ML-r²SCAN with HSE06 band edges predicts that germanium(111) contacted by thallium (remark: this method failed a lab check) has a hole barrier of -0.1 eV.
ML-r2SCAN predicts that ThZn2Sn2 (I4/mmm) has a unscreened plasma energy of free electrons of 5.1 eV.
ML-r2SCAN predicts that SrRuOF4 (Pbcm) has a vibrational free energy (200 K) of 38 meV/atom.
ML-r2SCAN gives triclinic MgBiF₅ (P1̄, triclinic) (T/K = 300) a median free path (heat carriers) of 11 nm.
ML-r²SCAN with HSE06 band edges gives a substitutional Pr impurity at the Na site (PrNa) in triclinic sodium metaphosphate (P1̄, triclinic) (at the chemical potential limit most favorable to the defect) (remark: further charges may be stable) a formation energy with Fermi level at valence band top (charge 0) of 4.0 eV.
ML-r2SCAN gives rhombohedral ZnGa₂SnO₆ (R3, rhombohedral) (T/K = 300) a tunnelling percent of conductivity of 5.
ML-r2SCAN predicts that monoclinic Y₃Ag₂Al₄ (C2/m, monoclinic) has a hydrostatic bulk modulus of 77 GPa.
ML-r2SCAN predicts that Ca2TbRuO6 (P21/c) has a vibrational free energy (600 K) of -61 meV/atom.